Estimates for ideal, clean interfaces

{"formula": "Pm-3m BaMoO3(110) on Cmcm TiSi2(021)", "xc": "ML-predicted r2SCAN+rVV10", "work per unit area to separate the interface into two free surfaces [J m-2]": 1.36}
{"formula": "Pm-3n V₃Sb(111) on P6₃/mmc Ti₂GaN(0001)", "xc": "ML-predicted r2SCAN+rVV10", "work per unit area to separate the interface into two free surfaces [J m-2]": 4.09}
{"formula": "P63/mmc Nb4AlC3(0001) on P-6m2 MoC(11-20)", "xc": "ML-predicted r2SCAN+rVV10", "work per unit area to separate the interface into two free surfaces [J m-2]": 4.74}
{"formula": "P4/nmm LaOF(100) on Pnma SrZrO₃(010)", "xc": "ML-predicted r2SCAN+rVV10", "work per unit area to separate the interface into two free surfaces [J m-2]": 1.36}
{"formula": "C2/c Bi₂Se₃O₁₀(100) on R-3c AlF₃(01-12)", "xc": "ML-predicted r2SCAN+rVV10", "work per unit area to separate the interface into two free surfaces [J m-2]": 0.51}
{"formula": "Fm-3m PrH₂(111) on Fm-3m HfO₂(111)", "xc": "ML-predicted r2SCAN+rVV10", "remark": "this method failed a lab check: work of separation", "work per unit area to separate the interface into two free surfaces [J m-2]": 1.22}
{"formula": "Pm-3m TiRe(100) on Cmcm VB(010)", "xc": "ML-predicted r2SCAN+rVV10", "work per unit area to separate the interface into two free surfaces [J m-2]": 9.2}
{"formula": "Fm-3m YH₂(111) on I-42d AgGaS₂(110)", "xc": "ML-predicted r2SCAN+rVV10", "remark": "this method failed a lab check: work of separation", "work per unit area to separate the interface into two free surfaces [J m-2]": 1.41}
{"formula": "P63/mmc La(0001) on I4/mmm SrGa4(101)", "xc": "ML-predicted r2SCAN+rVV10", "work per unit area to separate the interface into two free surfaces [J m-2]": 2.71}
{"formula": "I4/mmm Mn₃Ga(001) on I4/mmm HfH₂(112)", "xc": "ML-predicted r2SCAN+rVV10", "work per unit area to separate the interface into two free surfaces [J m-2]": 2.79}
{"formula": "I41/a BaMoO4(001) on P63/mmc InGaO3(0001)", "xc": "ML-predicted r2SCAN+rVV10", "work per unit area to separate the interface into two free surfaces [J m-2]": 0.66}
{"formula": "Pnma Cr₃C(010) on R-3m Ca₂AsI(0001)", "xc": "ML-predicted r2SCAN+rVV10", "remark": "this method failed a lab check: work of separation", "work per unit area to separate the interface into two free surfaces [J m-2]": 0.8}
{"formula": "Fm-3m Cu(110) on P2/c ZnWO₄(010)", "xc": "ML-predicted r2SCAN+rVV10", "remark": "this method failed a lab check: work of separation", "work per unit area to separate the interface into two free surfaces [J m-2]": 0.97}
{"formula": "Pnma Fe3C(010) on P63/mmc SrAgP(0001)", "xc": "ML-predicted r2SCAN+rVV10", "remark": "this method failed a lab check: work of separation", "work per unit area to separate the interface into two free surfaces [J m-2]": 2.21}
{"formula": "I4/mmm TaNi2(001) on P63/mmc Mg(10-11)", "xc": "ML-predicted r2SCAN+rVV10", "work per unit area to separate the interface into two free surfaces [J m-2]": 3.44}
{"formula": "C2/m TaAs₂(20-1) on Pmmn Cu₃Sn(001)", "xc": "ML-predicted r2SCAN+rVV10", "work per unit area to separate the interface into two free surfaces [J m-2]": 1.63}
{"formula": "Pm-3m TmMg(100) on Cmcm CrB(010)", "xc": "ML-predicted r2SCAN+rVV10", "work per unit area to separate the interface into two free surfaces [J m-2]": 3.76}
{"formula": "Pm-3m RuAl(111) on P-42₁c Pd₄S(110)", "xc": "ML-predicted r2SCAN+rVV10", "work per unit area to separate the interface into two free surfaces [J m-2]": 4.57}
{"formula": "P6₃/mmc Ti(10-11) on I4₁/amd Mo₂N(001)", "xc": "ML-predicted r2SCAN+rVV10", "work per unit area to separate the interface into two free surfaces [J m-2]": 4.67}
{"formula": "C2/c Bi₂Ti₄O₁₁(20-1) on P-3m1 Ho₂O₂Se(0001)", "xc": "ML-predicted r2SCAN+rVV10", "work per unit area to separate the interface into two free surfaces [J m-2]": 0.89}
{"formula": "Pm-3m FeCo(110) on P-3m1 SrZn₂As₂(10-11)", "xc": "ML-predicted r2SCAN+rVV10", "remark": "this method failed a lab check: work of separation", "work per unit area to separate the interface into two free surfaces [J m-2]": 1.69}
{"formula": "Fm-3m Au(110) on P4mm BaTiO₃(100)", "xc": "ML-predicted r2SCAN+rVV10", "remark": "this method failed a lab check: work of separation", "work per unit area to separate the interface into two free surfaces [J m-2]": 1.08}
{"formula": "I4/mcm Ir₃Si(001) on F-43m BN(110)", "xc": "ML-predicted r2SCAN+rVV10", "remark": "this method failed a lab check: work of separation", "work per unit area to separate the interface into two free surfaces [J m-2]": 2.2}
{"formula": "P2₁/c Pt₅Se₄(001) on Pn-3m Ag₂O(110)", "xc": "ML-predicted r2SCAN+rVV10", "remark": "this method failed a lab check: work of separation", "work per unit area to separate the interface into two free surfaces [J m-2]": 1.4}
{"formula": "Pnma K₂SO₄(100) on P-3m1 Ba₃MgNb₂O₉(0001)", "xc": "ML-predicted r2SCAN+rVV10", "work per unit area to separate the interface into two free surfaces [J m-2]": 1.04}
{"formula": "Fm-3m Au(111) on Pnnm FeP₂(001)", "xc": "ML-predicted r2SCAN+rVV10", "remark": "this method failed a lab check: work of separation", "work per unit area to separate the interface into two free surfaces [J m-2]": 2.17}
{"formula": "P6₃/mmc Cr₂AlC(0001) on P4₂/mnm GeO₂(100)", "xc": "ML-predicted r2SCAN+rVV10", "remark": "this method failed a lab check: work of separation", "work per unit area to separate the interface into two free surfaces [J m-2]": 3.17}
{"formula": "Pnnm Pd2B(010) on Pm-3m NbRh3(100)", "xc": "ML-predicted r2SCAN+rVV10", "work per unit area to separate the interface into two free surfaces [J m-2]": 4.02}
{"formula": "Fm-3m TiN(100) on Fm-3m CoO(100)", "xc": "ML-predicted r2SCAN+rVV10", "remark": "this method failed a lab check: work of separation", "work per unit area to separate the interface into two free surfaces [J m-2]": 3.23}
{"formula": "R-3c AlF₃(0001) on R-3 MgPdF₆(0001)", "xc": "ML-predicted r2SCAN+rVV10", "work per unit area to separate the interface into two free surfaces [J m-2]": 1.12}
{"formula": "I4/mmm Sr₃Ti₂O₇(001) on Pbca PdS₂(001)", "xc": "ML-predicted r2SCAN+rVV10", "work per unit area to separate the interface into two free surfaces [J m-2]": 0.56}
{"formula": "Cmcm ZrSi₂(001) on R-3m PdCoO₂(0001)", "xc": "ML-predicted r2SCAN+rVV10", "work per unit area to separate the interface into two free surfaces [J m-2]": 5.14}